Estimated by a model fitted to DFT

α-quartz SiO2 (P3221), complex of F replacing an O atom and a Re_Si substitution
functional: ML-estimated HSE06
energy lowering upon pairing, F_O(-1) + Re_Si(-1) → F_O–Re_Si(-2): 0.66 eV